Estimates, from a fitted model

Columns: ML-estimated polycrystalline bulk modulus [GPa]; ML-estimated enthalpy of formation from the elements [eV/atom]; ML-estimated Debye temperature [K]; ML-estimated volume per atom [Å³ per atom]; ML-estimated thermal conductivity λ [W/(m K)]
GaN0.97O0.03, 200, -0.76, 622, 11.45, 80
MnH2 [P42/mnm], 74, -0.12, 533, 7.69, 15
InCoN2, 160, -0.04, 408, 12.45, 27
VB4Ir, 270, -0.47, 661, 8.63, 27
Rb6La4Cr3O18, 47, -2.56, 261, 17.72, 1.5
Mg0.98Fe0.02CO3, 110, -2.28, 701, 9.31, 7.9
ILaTe [P3m1], 26, -1.74, 147, 38.9, 1.1
CeNiIn5 [P4/mmm], 74, -0.40, 228, 23.0, 33